ML-r2SCAN+rVV10 predicts that Pd(111) deposited on BeAl2O4(100) (remark: this method failed a lab check) has a work of separation of 1.63 J/m².
ML-HSE06 gives Zn on the As site in Zn3AsP in P2_1/m (remark: further charges may be stable) a transition level above valence band (+1/0) of 0.36 eV.